Estimates, from a fitted model

Columns: ML-estimated bulk modulus B [GPa]; ML-estimated highest phonon frequency [cm⁻¹]
Cu2LiCl5 = 19.9 408
Pb4CuHf3O12 = 104 743
MnTlO3 = 156 610
Gd2(WO4)3 (C2/c) = 84 946
SbCuSeO = 79 434
Al0.16Fe0.84O2H = 140 1870
CuNiHgVAu = 142 261
Fe3As2N9 = 92 1064